Mg2P2Se6 (space group C2/m), (001) surface by ML-r2SCAN+rVV10 → E_vac − E_VBM 6.3 eV
film of AlInP2 (100) [zincblende (110)] on LaCrO3 (100) by ML-r2SCAN+rVV10 with HSE06 band edges → valence-band offset (AlInP2 minus LaCrO3) 2.0 eV